Estimates for ideal, clean interfaces

| Formula | Functional | Remark | W_sep [J/m^2] |
|---|---|---|---|
| I4/m Ti4O5(100) on Pm-3m Ti3InN(100) | ML-predicted r²SCAN+rVV10 | - | 2.99 |
| interface between platinum(001) and vanadium carbide (110) | ML-predicted r²SCAN+rVV10 | this method has passed no lab check, and failed one on pairs that react | 4.73 |
| Pnnm CaBr2(110) on P3121 AlPO4(0001) | ML-predicted r²SCAN+rVV10 | - | 1.06 |
| hexagonal tantalum disulfide (0001) with a tetragonal VNi₃(112) overlayer | ML-predicted r²SCAN+rVV10 | - | 2.25 |
| orthorhombic gadolinium scandate (110) with a trigonal silica(101̄0) overlayer | ML-predicted r²SCAN+rVV10 | - | 3.17 |
| tetragonal copper indium diselenide (110) with an orthorhombic silver selenate (011) overlayer | ML-predicted r²SCAN+rVV10 | - | 0.85 |
| hexagonal palladium monotelluride (101̄0) with a face-centered cubic palladium(111) overlayer | ML-predicted r²SCAN+rVV10 | - | 2.27 |
| Cmcm TaB(001) on I41/amd TaBO4(110) | ML-predicted r²SCAN+rVV10 | this method failed a lab check: work of separation | 2.01 |